Estimates, from a fitted model

For each compound: ML-estimated heat conductivity [W m⁻¹ K⁻¹]; ML-estimated characteristic Debye temperature [K]
CoBiO: 7.6 209
AgInSO: 1.51 225
lead monofluoride: 25.0 151
Sr3Fe3NbGe2O14 (P321, #150): 1.65 384
Rb2Te19Mo15: 1.65 164
Si3Sb4: 5.9 232
BaIn2GeSe6: 0.54 191
Bi2Te1.69Se1.31: 1.08 170
LaFe0.03Ga0.97O3: 5.9 484
HfS5: 5.1 201
TlZn0.13Ge1.87S4: 0.87 198
KCaF3: 4.44 419
CuSrO3: 5.8 427
PrSiSn3: 18.5 225
SeCl6: 1.25 151
LaTi2SbO8: 2.18 464